Estimates, from a fitted model

# ML-estimated volume per atom [Å³]; ML-estimated formation energy [eV/atom]
PoGe is 29.0 -0.15
Np3Sn is 25.2 -0.29
Ag3Sb4U3 is 24.3 -0.46
UPtS2O8 is 14.34 -1.81
Rb2Lu4U3Br4O26 is 15.83 -2.16
NpRh is 19.80 -0.62
U2SiLi4O10 is 11.85 -3.00
cubic U4Sb3 [#220] is 26.9 -0.63
Na6U2Cr4O21 is 14.64 -2.26
U3Sr6Ag10Si6 is 23.4 -0.35
tetragonal Np3S12Br [#128] is 24.4 -1.03
H3Th5SIO2 is 18.64 -1.82
Li2Np3Ge3 is 21.0 -0.51
cubic Te0.8Np0.2O2 [#225] is 14.92 -1.56
ThPd2H2 is 12.57 -0.61
Rb2UAl3O5 is 16.15 -2.74
Na4UH7O9 is 10.87 -1.73
ThMn4Ni3O12 is 10.19 -2.12
VUHO5 is 13.15 -2.67
LiCo(PaO3)(OH) is 10.75 -2.43
Li2U3I4O20 is 15.07 -1.87
Ga3MgTh2 is 23.5 -0.54
U0.97Tm0.03Co2 [Fd-3m] is 14.15 -0.21
ThCo2B6Mo2Pt4 is 11.95 -0.48
NpSi3H8C4Cl2 is 13.47 -0.44
Rb2ThV2O8 is 17.31 -2.85
AmAs is 25.6 -1.46
IrU3 is 21.1 -0.34